Rh2PdAl (Pmmn) / ML-r2SCAN / predicted band gap 0.00 eV
HgZn3Te4 (Pmc2_1) / ML-r2SCAN+rVV10 / CBM effective mass 0.099 m₀
amorphous SiO2/HfO2 with an oxide layer of 75% Ho and 25% Y / ML-r2SCAN (remark: a learned potential made the glass; this method failed a lab check; the HfO2 is largely crystalline) / change in threshold voltage -0.352 V
MnSnF6 (R-3), (01-12) facet, from the bulk band edges / ML-r2SCAN+U / E_vac − E_VBM 8.17 eV
Cd (0001) on top of AlN (10−10) (wurtzite structure) / ML-r2SCAN+rVV10 (remark: this method failed a lab check) / interface separation energy 1.19 J/m^2
amorphous Al2O3 covered by largely disordered Mo3La, interfacial oxygen 2 nm⁻² / ML-r2SCAN (remark: a learned potential made the glass; this method failed a lab check) / effective work function 3.33 eV
Al3In2Ag3Se3S4 (P-4m2) / ML-r2SCAN (remark: without LO-TO splitting) / ω_max(Γ) 459 cm-1
Bi (0001) on top of La-terminated La2SiO5 (010) (X1 oxyorthosilicate structure) / ML-r2SCAN+rVV10 with HSE06 band edges / n-type Schottky barrier height 2.87 eV
melt-quenched amorphous Se0.71Sb0.16Si0.13 / ML-r2SCAN+D3 (remark: a learned potential made the glass) / ΔEf -0.21 eV/atom
melt-quenched amorphous Te0.59Sb0.29Ge0.12 / ML-r2SCAN+rVV10 (remark: a learned potential made the glass) / energy of formation 0.02 eV/atom
GaSb0.4375As0.5625/GaSb0.875As0.125 interface, pseudomorphic on AlAs0.375Sb0.625(001) / ML-HSE06+SOC (remark: this method failed a lab check) / electron barrier from GaAs0.5625Sb0.4375 into GaAs0.125Sb0.875 0.34 eV
Mg6MnSe8 (Fm-3m), (211) facet / ML-r2SCAN+rVV10 / E_vac − E_VBM 5.49 eV
melt-quenched amorphous S0.72B0.28 / ML-r2SCAN with HSE06's shift (remark: a learned potential made the glass; this method failed a lab check) / predicted Tauc-plot optical bandgap 2.99 eV
melt-quenched amorphous Ta0.45Hf0.44Si0.11Ox / ML-r2SCAN+rVV10 (remark: a learned potential made the glass) / density 7.74 g/cm3
Pb2(CN2)Br2 (C2/m) / ML-r2SCAN (remark: without LO-TO splitting) / ω_max(Γ) 2257 cm-1
BaCu3In2 (Cmcm) / ML-r2SCAN / ħω_p 3.38 eV
Sr2Mg2Fe (Amm2), (001) facet / ML-r2SCAN+rVV10 / E_surf 0.53 J/m^2
AgCdSbS3 (Pm) / ML-r2SCAN / high-frequency dielectric constant 7.69
KAgO (110) [I4/mmm]/LaSF (001) [P4/nmm] heterojunction, fit 2 / ML-r2SCAN+rVV10 with HSE06 band edges / hole barrier from KAgO into LaSF 1.13 eV
Ga2AsP (001) [P-4m2] [zincblende (100)]/K2PdCl4 (201) [P4/mmm] heterojunction, fit 2 / ML-r2SCAN+rVV10 with HSE06 band edges / hole barrier from Ga2AsP into K2PdCl4 2.44 eV
NaLiTa2O4 (P-3m1) / ML-r2SCAN / E_form -2.50 eV/atom
1L α-In2Se3 (tetrahedral In down)/Pd (100) interface / ML-r2SCAN+rVV10 / Wad (unrelaxed) 1.85 J/m^2
melt-quenched amorphous Hf0.53La0.24Zr0.23Ox / ML-r2SCAN (remark: a learned potential made the glass) / static relative permittivity 21.8
CaGeSe2 (P21/c) / ML-HSE06 / predicted band gap 1.62 eV
AlP0.9375As0.0625/In0.4375Ga0.5625As0.4375P0.5625 interface, pseudomorphic on Al0.5625Ga0.4375P(001) / ML-HSE06+SOC (remark: this method failed a lab check) / hole barrier from AlAs0.0625P0.9375 into In0.4375Ga0.5625As0.4375P0.5625 -1.05 eV
Mo (110) on top of MgWO4 (010) (wolframite structure) / ML-r2SCAN+rVV10 with HSE06 band edges / n-type Schottky barrier height 0.50 eV
In3Mo2 (R-3c), (11-20) facet / ML-r2SCAN / work function φ 4.17 eV
K (110) on top of Nb2O5 (100) (B-type pentoxide structure) / ML-r2SCAN+rVV10 (remark: this method failed a lab check) / interface separation energy 1.08 J/m^2
1L phosphorene/Y (0001) interface / ML-r2SCAN+rVV10 with HSE06 band edges (remark: this method failed a lab check) / n-type Schottky barrier height 0.70 eV
CsP2F7 (C2/c), (20-1) facet, from the bulk band edges / ML-HSE06 / E_vac − E_VBM 7.99 eV
Cs3YAl2V8Si14O46 (P1), at 300 K / ML-r2SCAN+U / isotopically pure lattice thermal conductivity 3.5 W m⁻¹ K⁻¹
Fe(110) on YAlO3(001) (orthorhombic perovskite structure) / ML-r2SCAN+rVV10 (remark: this method failed a lab check) / interface separation energy 1.88 J/m^2